amorphous Si20Ge13Te67 by an ML model of a learned potential -> density 4.64 g/cm³